Predictions of a model fitted to DFT for materials that may not exist (not simulated directly):

With ML-r²SCAN, we obtain for lithium silver ruthenium sulfide (LiAg3Ru2S6) in C2/m, no. 12 an elastic stiffness C11 of 115 GPa.
With ML-r²SCAN, we obtain for potassium bismuth fluoride (K5BiF8) in I-4m2, no. 119 a slope of Eg versus pressure of 8 meV/GPa.